To the reader: each result here is what a machine-learned model estimates the named functional would give, not a calculation or measurement. Some random noise has been added.

For the W-on-Ge substitution directly beside F substituting for O in rutile GeO2, ML-estimated HSE06 gives the pair dissociation energy (energy needed to split the neutral pair into isolated neutral defects) as 2.0 eV.
For a system consisting of the nearest-neighbour pair of a single F interstitial and the Br_O substitutional defect in ZrSiO4, the ML-estimated HSE06 pair stabilization energy (energy saved by combining two neutral defects into a neutral complex) is 4.5 eV.
The pair stabilization energy (energy saved by combining two neutral defects into a neutral complex) that ML-estimated HSE06 assigns to an adsorbed Sc atom directly beside substitutional Mg on the W site in monolayer WS2 is about 4.4 eV.
As for interstitial Pt directly beside vanadium at a site normally held by B in BAs (remark: all defects neutral), the binding energy with ML-estimated HSE06 comes out at 3.16 eV.
The short answer is that the ML-estimated HSE06 neutral-state binding energy for the Hf_i defect paired with Zn on the Ga sublattice at nearest-neighbour distance in wurtzite GaN is about 4.0 eV.
The ML-estimated HSE06 functional places the complex binding energy (sum of the two neutral formation energies minus that of the neutral pair) for a single Zr interstitial and the Au-on-In substitution in adjacent positions in the InP (F-43m) lattice at 2.5 eV.
The pair stabilization energy (energy saved by combining two neutral defects into a neutral complex) for Re occupying one Zn site paired with Br at a site normally held by S at nearest-neighbour distance in zinc-blende ZnS, according to ML-estimated HSE06, is about 0.2 eV.
Method: ML-estimated HSE06; property: pair dissociation energy (energy needed to split the neutral pair into isolated neutral defects); structure: As at a site normally held by C and a vacancy on the C sublattice in adjacent positions in the 4H-SiC lattice; value: 2.0 eV.
This section concerns an interstitial Sc atom and a single Be atom replacing Ge on neighbouring sites in quartz-type GeO2, whose neutral-pair binding energy (positive when the pair is more stable than its separate neutral parts) in ML-estimated HSE06 is 6.95 eV.
Question: For the nearest-neighbour pair of Ge substituting for Ca and Br occupying one F site in fluorite CaF2, what is the defect binding energy (pair and separate parts all uncharged, positive means bound) in ML-estimated HSE06? Answer: 0.1 eV.
For quartz-type GeO2 with the Nb_Ge substitutional defect sitting right next to an interstitial S atom, ML-estimated HSE06 gives the neutral-pair binding energy as about 3.7 eV.
For the C interstitial paired with one N atom in place of a host O atom at nearest-neighbour distance in ZrSiO4, the defect-pair binding energy (all species neutral, positive for attraction) at the ML-estimated HSE06 level of theory is 2.99 eV.
